{"compound": "Fe30P20Tb4Zr3", "space_group": "P1, no. 1", "method": "ML-r2SCAN meta-GGA", "intraband plasma frequency [eV]": 1.04}
{"compound": "Ge2InRu2", "space_group": "P4/mbm, no. 127", "method": "ML-r2SCAN meta-GGA", "intraband plasma frequency [eV]": 3.84}
{"compound": "CaGa9Sc2", "space_group": "P4/mmm, no. 123", "method": "ML-r2SCAN meta-GGA", "intraband plasma frequency [eV]": 6.30}
{"compound": "CaCu2AlV", "space_group": "Imm2", "method": "ML-r2SCAN meta-GGA", "intraband plasma frequency [eV]": 3.01}